These calculated values have been blurred a little, so none is exact

Ag [Fm-3m], vacancy-assisted W on Ag sites (with V_Ag), fcc
functional: approximate r2SCAN
remark: The lowest form has the vacancy as far from the guest as the definition allows, so they may repel, and be kept together only by the definition
rate-limiting migration barrier (in all three dimensions): 0.93 eV